{"formula": "amorphous P64Si36 oxide", "xc": "ML-r²SCAN with HSE06's shift", "remark": "a learned potential made the glass; this method failed a lab check", "estimated optical band gap (Tauc) [eV]": 7.5}
{"formula": "amorphous Zr-Al-Y-O-N (cation ratio Zr:Al:Y = 61:28:11, N/(N+O) = 0.25)", "xc": "ML-r²SCAN with HSE06's shift", "remark": "a learned potential made the glass; this method failed a lab check", "estimated optical band gap (Tauc) [eV]": 3.7}
{"formula": "amorphous Al-Si-Y-O-N (cation ratio Al:Si:Y = 52:31:17, N/(N+O) = 0.31)", "xc": "ML-r²SCAN with HSE06's shift", "remark": "a learned potential made the glass; this method failed a lab check", "estimated optical band gap (Tauc) [eV]": 4.9}
{"formula": "amorphous Si59Al28Ni13 oxynitride with 15% N", "xc": "ML-r²SCAN with HSE06's shift", "remark": "a learned potential made the glass; this method failed a lab check", "estimated optical band gap (Tauc) [eV]": 4.9}
{"formula": "amorphous Ta–Ge–Te (18 at.% Ta, 44 at.% Ge and 38 at.% Te)", "xc": "ML-r²SCAN with HSE06's shift", "remark": "a learned potential made the glass; this method failed a lab check", "estimated optical band gap (Tauc) [eV]": 0.9}
{"formula": "amorphous Sb–P–Te–Se (28 at.% Sb, 10 at.% P, 7 at.% Te and 55 at.% Se)", "xc": "ML-r²SCAN with HSE06's shift", "remark": "a learned potential made the glass; this method failed a lab check", "estimated optical band gap (Tauc) [eV]": 1.3}
{"formula": "amorphous Nb–As–S (32 at.% Nb, 25 at.% As and 43 at.% S)", "xc": "ML-r²SCAN with HSE06's shift", "remark": "a learned potential made the glass; this method failed a lab check", "estimated optical band gap (Tauc) [eV]": 1.9}
{"formula": "amorphous ZnTeTiOx (Zn:Te:Ti = 72:24:4)", "xc": "ML-r²SCAN with HSE06's shift", "remark": "a learned potential made the glass; this method failed a lab check", "estimated optical band gap (Tauc) [eV]": 3.3}